This document contains no calculations or measurements, only machine-learned estimates of what each named method would give. Some random noise has been added.

For reference, the surrogate HSE06 pair binding energy (energy of the isolated neutral defects minus that of the neutral pair) for Pt at an interstitial site adjacent to the In-on-Al substitution in α-Al2O3 is 1.3 eV.
The entry for Pb(111) on V-ended 211 MAX-type V2AlC(0001) with C at 9.6 atoms per nm² where the two meet (remark: this method has passed no lab check, and failed one on pairs that react) records the surrogate r2SCAN+rVV10 work of separation (relaxed, with the impurity staying on whichever surface gives the lower energy) as 1.4 J/m².
Density functional theory with surrogate r2SCAN+rVV10 puts the work of adhesion (energy per area to part the interface into relaxed surfaces, leaving the impurity where the energy is lower) for Pt(111) in contact with rhombohedral oxyfluoride-type YOF(0001) across an interface containing 6.9e14 atoms/cm² of B (remark: this method failed a lab check: a work of adhesion's change between two substrates) at 0.6 J/m2.
The defect-pair binding energy (all species neutral, positive for attraction) for a single Mn interstitial and a single Pd atom replacing Ga side by side in β-Ga2O3, according to surrogate HSE06, is 1.93 eV.
Using surrogate HSE06, we find that the neutral complex binding energy for hafnon, HfSiO4 containing N on the O sublattice and Br substituting for O as nearest neighbours is 4.7 eV.
